Crystal & Functional & Remark & Schottky barrier height for electrons [eV] \\
\hline
Ag(110) [Fm$\bar{3}$m] contact on PtO$_{2}$(110) [Pnnm] & ML-r2SCAN+rVV10 with HSE06 band edges & this method failed a lab check & 1.02 \\
P63/mmc Pt2Si3(10-10) on R-3m Sr3V2O8(0001), fit 2 & ML-r2SCAN+rVV10 with HSE06 band edges & this method failed a lab check & 1.37 \\
Pt(100) [Fm$\bar{3}$m] contact on BeS(110) [F$\bar{4}$3m] & ML-r2SCAN+rVV10 with HSE06 band edges & this method failed a lab check & 1.90 \\
P-3m1 Zr5Te6(11-20) on R-3m RbYS2(10-14) & ML-r2SCAN+rVV10 with HSE06 band edges & this method failed a lab check & 0.60 \\
R-3m As(0001) on Pm-3m LaAlO3(110) & ML-r2SCAN+rVV10 with HSE06 band edges & this method failed a lab check & 1.61 \\
FeSn$_{2}$(100) [I4/mcm] contact on CuGaO$_{2}$(01$\bar{1}$2) [R$\bar{3}$m] & ML-r2SCAN+rVV10 with HSE06 band edges & this method failed a lab check & 0.77 \\
TiSe$_{2}$(0001) [P$\bar{3}$m1] contact on B$_{6}$P(10$\bar{1}$1) [R$\bar{3}$m] & ML-r2SCAN+rVV10 with HSE06 band edges & this method failed a lab check & 1.21 \\
Cr$_{3}$C(001) [Pnma] contact on RhAsO$_{4}$(100) [I$\bar{4}$], fit 2 & ML-r2SCAN+rVV10 with HSE06 band edges & this method failed a lab check & 1.18 \\
CoSi(111) [P2$_{1}$3] contact on 6H SiC(0001)B & ML-r2SCAN+rVV10 with HSE06 band edges & this method failed a lab check & 1.21 \\
Co$_{2}$MnSi(110) [Fm$\bar{3}$m] contact on SnSb$_{2}$Te$_{4}$(0001) [R$\bar{3}$m] & ML-r2SCAN+rVV10 with HSE06 band edges & this method failed a lab check & -0.14 \\
W(110) [Im$\bar{3}$m] contact on CuAlS$_{2}$(101) [I$\bar{4}$2d] & ML-r2SCAN+rVV10 with HSE06 band edges & this method failed a lab check & 1.57 \\
YZn(100) [Pm$\bar{3}$m] contact on InSe(0001) [R3m] & ML-r2SCAN+rVV10 with HSE06 band edges & this method failed a lab check & 0.71 \\
Fm-3m NbN(100) on I-42d MgGeAs2(110) & ML-r2SCAN+rVV10 with HSE06 band edges & this method failed a lab check & 0.96 \\
Na(100) [Im$\bar{3}$m] contact on Ba$_{2}$ZnAs$_{2}$(010) [Ibam] & ML-r2SCAN+rVV10 with HSE06 band edges & this method failed a lab check & 0.12 \\
NiS(02$\bar{2}$1) [R3m] contact on ZrO$_{2}$(110) [Fm$\bar{3}$m] & ML-r2SCAN+rVV10 with HSE06 band edges & this method failed a lab check & 2.27 \\
Ra(110) [Im$\bar{3}$m] contact on SnO(001) [P4/nmm] & ML-r2SCAN+rVV10 with HSE06 band edges & this method failed a lab check & -0.28 \\